{"formula": "Ga2AsP(100) [P-4m2] [zincblende (110)]/ThO2(110) [Fm-3m] stack", "xc": "ML-r2SCAN+rVV10 with HSE06 band edges", "barrier height for holes going from the film to the substrate [eV]": 3.5}
{"formula": "Lu2O3(110) [Ia-3]/Gd3Ga5O12(110) [Ia-3d] stack", "xc": "ML-r2SCAN+rVV10 with HSE06 band edges", "remark": "4f levels left out", "barrier height for holes going from the film to the substrate [eV]": 0.4}
{"formula": "NaMgF3(101) [Pnma]/Sr3V2O8(0001) [R-3m] stack", "xc": "ML-r2SCAN+rVV10 with HSE06 band edges", "barrier height for holes going from the film to the substrate [eV]": -2.6}
{"formula": "SnTe(110) [Fm-3m]/AlInP2(112) [P-4m2] [zincblende (110)] stack", "xc": "ML-r2SCAN+rVV10 with HSE06 band edges", "barrier height for holes going from the film to the substrate [eV]": 1.1}
{"formula": "P-3m1 SnSe2(0001) on P42/mnm MgSb2O6(001)", "xc": "ML-r2SCAN+rVV10 with HSE06 band edges", "barrier height for holes going from the film to the substrate [eV]": 0.8}
{"formula": "AlF3(11-20) [R-3c]/RuSi(100) [P213] stack", "xc": "ML-r2SCAN+rVV10 with HSE06 band edges", "barrier height for holes going from the film to the substrate [eV]": -7.2}
{"formula": "TiO2(100) [P42/mnm]/HgCdTe2(001) [P-4m2] [zincblende (100)] stack", "xc": "ML-r2SCAN+rVV10 with HSE06 band edges", "barrier height for holes going from the film to the substrate [eV]": -2.9}
{"formula": "Ga2Te5(101) [I4/m]/La2GeI2(0001) [R-3m] stack", "xc": "ML-r2SCAN+rVV10 with HSE06 band edges", "barrier height for holes going from the film to the substrate [eV]": -0.3}
{"formula": "Pnma Sr2Si(100) on R-3c Ga2O3(01-12), fit 2", "xc": "ML-r2SCAN+rVV10 with HSE06 band edges", "barrier height for holes going from the film to the substrate [eV]": 3.9}
{"formula": "RbHgF3(100) [Pm-3m]/SiO2(10-11) [P3221] stack, lattice match 4", "xc": "ML-r2SCAN+rVV10 with HSE06 band edges", "barrier height for holes going from the film to the substrate [eV]": 2.1}
{"formula": "Fm-3m KCl(110) on Fd-3m Ge(110)", "xc": "ML-r2SCAN+rVV10 with HSE06 band edges", "barrier height for holes going from the film to the substrate [eV]": -4.4}
{"formula": "Pnma SnSe(100) on P63/mmc MoSe2(0001)", "xc": "ML-r2SCAN+rVV10 with HSE06 band edges", "barrier height for holes going from the film to the substrate [eV]": 0.6}